Crystal; Symmetry; Functional; RI
La12Tl3CoO24; Cmc21; ML-hybrid DFT (HSE06); 2.06